Surrogate-model predictions for possibly hypothetical materials:

Compound	Space group	Functional	C66 [GPa]
GaN6Ta3	No. 1	ML-r²SCAN	99.8
AsCs2S8Y3	No. 121	ML-r2SCAN+rVV10	19.1
LuPtRhSr	No. 47	ML-r²SCAN	35.9
Sc2IrZn	P21/m	ML-r²SCAN	45.9
CaGa5Y	No. 119	ML-r²SCAN	41.0
Ag2F8GaPb	No. 10	ML-r²SCAN	14.0
K6P5Zn	No. 59	ML-r2SCAN+rVV10	12.7
CaGa2Sr	No. 38	ML-r²SCAN	31.3
AgCu2Zn	No. 59	ML-r²SCAN	35.2
Sr4MgSb4Pd	Pm	ML-r²SCAN	23.7
Au3Zn2Ga3	P-1	ML-r²SCAN	25.4
Co5Zn	No. 65	ML-r²SCAN	131.0
CoCrMo4O12	No. 2	ML-r2SCAN+U	84.4
CaHfPt2Y3	No. 6	ML-r²SCAN	31.8
F11OS4	No. 3	ML-r2SCAN+U	5.0
GeVTe	Pca21	ML-r²SCAN	57.0